None of the values below was calculated or measured; each is a machine-learned estimate of what the named method would yield. Some random noise has been added.

Based on ML-predicted r2SCAN+rVV10, the work of adhesion (energy per area to part the interface into relaxed surfaces, leaving the impurity where the energy is lower) for Mo₂C(111) (ζ-Fe2N type) coated with Nb(110), with 3/4 ML of H at the boundary (remark: this method has passed no lab check, and failed one on pairs that react) is estimated at 3.2 J/m².
Method: ML-predicted HSE06; property: interstitial trapping energy; structure: a single Cl interstitial attached to the dopant-decorated vacancy Bi3V in diamond cubic Si (remark: all defects neutral); value: 2.3 eV.
For the complex binding energy (energy cost of separating the pair) for neutral defects for a pair made of an iron substitutional on hafnium and an oxygen vacancy defect in hafnium oxide (Pca21), the ML-predicted HSE06 value is about 4.5 eV.
The ML-predicted HSE06 value of the binding energy (positive if they attract) (between neutral defects) for a H dopant on an O site complexed with a Se dopant on an O site in B1 magnesium oxide is 0.24 eV.
The entry for the interface between Sn(100) and Mo-terminated SrMoO₃(001) (cubic perovskite type) containing F at 1.20 monolayer coverage (remark: not checked against measurements) records the ML-predicted r²SCAN relaxed interfacial work of separation as 1.11 J/m².
For the relaxed work of separation (impurity left on the energetically preferred surface) of Co(0001) on ZrO₂(001) (tetragonal zirconia structure) with Al at 7.0 atoms per nm² where the two meet (remark: this method failed a lab check: a work of adhesion's change between two substrates), ML-predicted r2SCAN+rVV10 yields 1.1 J/m².
When the SnSeV cluster in silicon-I (remark: all defects neutral) is treated with ML-predicted HSE06, the total cluster binding energy is 3.9 eV.
ML-predicted HSE06 | Na on Mo's site next to Ti on Mo's site in 2H-MoS2 (P63/mmc) | pair binding energy for neutral defects (positive means attraction) | 0.56 eV
The ML-predicted r²SCAN number for the work of separation of the Nb(110)/Zr-terminated CaZrO₃(010) (orthorhombic perovskite type) interface with 5.5 atoms/nm² of N (remark: not checked against measurements) is 1.7 J/m².
The short answer is that the ML-predicted r²SCAN segregation energy (best interface site versus semiconductor bulk, negative values favour pile-up) for substitutional B on the Ge site located at the Ge(110)/Ru boundary (remark: an idealized interface) is -1.24 eV.
Applied to a film of W(110) on TaN-terminated Ta₂N(101̄1) (ε-Fe2N type) with 4.2e14 atoms/cm² of Zr at the interface (remark: not checked against measurements), ML-predicted r²SCAN gives the relaxed work of adhesion as about 3.0 J/m².
When substitutional Te at the junction of Sn and Ge(111) (remark: an idealized interface) is treated with ML-predicted r²SCAN, the best-site segregation energy is about -2.2 eV.
